Rough figures, taken from calculations and perturbed at random

[approximate r2SCAN] Au, Cu–vacancy pair moving on the Au sublattice: energy barrier for three-dimensional migration = 0.75 eV